# Properties predicted by machine learning for known or invented materials

[ML-r²SCAN+rVV10 with HSE06 band edges] SiC(110) [F-43m]/hexagonal MoSe2(0001) interface, coincidence cell 2: VBO (SiC relative to MoSe2) = -1.06 eV